Learned estimates of DFT results for possibly hypothetical materials.

Crystal	Method	Remark	ρ [g/cm3]
a-SiO2-Al2O3-CaO-B2O3 (27 mol% CaO, 15.3 mol% Al2O3 and 7.4 mol% B2O3, balance SiO2)	ML-r2SCAN+rVV10	a learned potential made the glass	2.6
a-Al0.59Si0.27B0.14OxNy (N/(N+O) = 0.46)	ML-r2SCAN+rVV10	a learned potential made the glass	2.9
a-Ta2O5-TiO2-Bi2O3 (43.3 mol% Ta2O5 and 6 mol% Bi2O3, balance TiO2)	ML-r2SCAN+rVV10	a learned potential made the glass	6.7
a-B77Mo8Si15	ML-r2SCAN	a learned potential made the glass	5.0
a-Al2O3-Ta2O5-Y2O3 (34 mol% Ta2O5 and 14 mol% Y2O3, balance Al2O3)	ML-r2SCAN+rVV10	a learned potential made the glass	5.6
amorphous La64Zr22Si14 oxide	ML-r2SCAN+rVV10	a learned potential made the glass	5.7
a-Ge31Se54Te15	ML-r2SCAN+rVV10	a learned potential made the glass	4.4
a-Zn0.8Ga0.12In0.08O1.1	ML-r2SCAN+rVV10	a learned potential made the glass	5.6